| crystal | symmetry | case | functional | remark | result |
|---|---|---|---|---|---|
| CoCr15Hf5P9Pb2 | R3m | - | ML-DFT-r2SCAN | - | shear modulus μ 76 GPa |
| amorphous SiO2/HfO2 with an oxide layer of 75% Ra and 25% La | - | - | ML-DFT-r2SCAN | a learned potential made the glass; this method failed a lab check; the HfO2 is largely crystalline | ΔV_T -1.025 V |
| bilayer of BiGeTe3 | - | - | ML-r2SCAN+rVV10 | this method failed a lab check | work of separation W_sep 0.291 J m⁻² |
| BaSi on 3C-SiC (100) | - | - | ML-r2SCAN with HSE06 band edges | this method failed a lab check | Schottky barrier Φ_n 0.41 eV |
| junction between β-(Al0.25Ga0.75)2O3 and β-Al0.5In0.5GaO3 on β-Al0.25In0.25Ga1.5O3(−201) | - | - | an ML model of a dielectric-dependent hybrid + SOC | this method failed a lab check | VBO (β-Al0.5Ga1.5O3 relative to β-Al0.5In0.5GaO3) -0.34 eV |
| a-SiO2/(Ti,Sm)O_x/a-HfO2 (Ti:Sm = 75:25 in the interlayer) | - | - | ML-DFT-r2SCAN | a learned potential made the glass; this method failed a lab check; the HfO2 is largely crystalline | ΔV_T -0.159 V |
| PtZn2Ga | C2/m | (131) surface | ML-DFT-r2SCAN | - | E_surf 1.02 J m⁻² |
| amorphous Ge15Si67P18 (ρ = 2.501 g/cm³) | - | - | ML-r2SCAN+rVV10 | a learned potential made the glass | tensile modulus 113 GPa |
| scheelite-structured BaWO4 (101) covered by Au (001) | - | - | ML-r2SCAN+rVV10 | this method failed a lab check | W_sep 0.48 J m⁻² |
| RaPtRuO6 | P312 | - | ML-DFT-r2SCAN | - | estimated bandgap 0.05 eV |
| amorphous (WO3)0.78(Y2O3)0.128(In2O3)0.091 | - | - | ML-r2SCAN+rVV10 | a learned potential made the glass | formation energy E_f -2.50 eV atom⁻¹ |
| amorphous Hf78Ba22 oxynitride with 41% N | - | - | ML-r2SCAN+rVV10 | a learned potential made the glass | density (d) 8.55 g/cc |
| amorphous (SiO2)0.46(HfO2)0.31(TiO2)0.13(SrO)0.1 | - | - | ML-r2SCAN+rVV10 | a learned potential made the glass | density (d) 4.78 g/cc |
| EuO2 | C2/m | - | ML-r2SCAN+U | - | effective hole mass 2.77 m_e |
| Si0.71875Ge0.28125/Al0.75Ga0.25As on Si0.75Ge0.25(001) | - | - | ML-HSE06 + SOC | this method failed a lab check | CBO (Al0.75Ga0.25As relative to Si0.71875Ge0.28125) 0.23 eV |
| junction between β-Ga2O3 and β-Al1.25In0.5Ga0.25O3 on β-Al0.5Ga1.5O3(001) | - | - | an ML model of a dielectric-dependent hybrid + SOC | this method failed a lab check | CBO (β-Al1.25In0.5Ga0.25O3 relative to β-Ga2O3) 0.40 eV |
| Rb2In(SO4)2·6H2O | P21/c | (100) surface, from the bulk band edges | ML-r2SCAN+U | - | ionization energy 6.60 eV |
| Bi3PbTl4 | C2/m | - | ML-DFT-r2SCAN | - | ΔH_f 0.02 eV atom⁻¹ |
| Sr8Sn3RuO16 | I4/mmm | - | ML-r2SCAN+U | - | ΔH_f -2.65 eV atom⁻¹ |
| AlBa2H3O2 | Cccm | - | ML-DFT-r2SCAN | - | r2SCAN electronic dielectric constant 3.64 |
| ordered Ga0.75Al0.25N | P-43m | substitutional Mg on the Ga site (Mg_Ga), Δμ at the growth limit of lowest defect ΔH_f | ML-r2SCAN with HSE06 band edges | further charges may be stable | formation energy with the Fermi level at midgap 0.89 eV |
| perovskite CaHfS3 | - | - | ML-r2SCAN and r2SCAN+rVV10 | - | static ε_r 31.5 |
| Ce5NiSn3 | P63/mcm | - | ML-DFT-r2SCAN | - | plasma frequency ω_p 1.43 eV |
| ZnNb2S6 | C2 | - | ML-DFT-r2SCAN | - | ΔH_f -0.97 eV atom⁻¹ |
| AgF2Rb | Cmc21 | - | ML-DFT-r2SCAN | - | optical permittivity ε_opt 2.67 |
| Ga2SrI8 | C2/m | - | ML-r2SCAN+rVV10 | - | ΔH_f -0.91 eV atom⁻¹ |
| AlCCrV(11-20) surface | R3m | - | ML-DFT-r2SCAN | - | E_surf 2.35 J m⁻² |
| Ho on GaP(001) | - | - | ML-DFT-r2SCAN | - | interfacial energy σ -3.30 J m⁻² |
| Sr2Cu5Al5 | Pmmm | - | ML-DFT-r2SCAN | - | plasma frequency ω_p 4.90 eV |
| AcBS3(210) surface | Pna21 | from the bulk band edges | ML-DFT-r2SCAN | - | ionization energy 6.08 eV |
| La4Rh2Te | R-3m | neutral missing La atom (V_La), lanthanum-rich environment | ML-r2SCAN+rVV10 | - | formation enthalpy 2.42 eV |
| amorphous Ge41As15Te16Se28 | - | - | ML-DFT-r2SCAN | a learned potential made the glass | ε_s 19.9 |